## O7Tl2U2 (C2/m, No. 12)
ML-r²SCAN+U results
bulk modulus B_0: 50.4 GPa

## BaF3H (P21/c, No. 14)
ML-r2SCAN results
electron effective mass: 0.55 m0